Re: ML-estimated formation enthalpy per atom of Pd11Te2V2 [P21/c]
It's -0.32 eV/at..

material=Bi0.81Sb1.19Te3, property=ML-estimated band gap, value=0.07 eV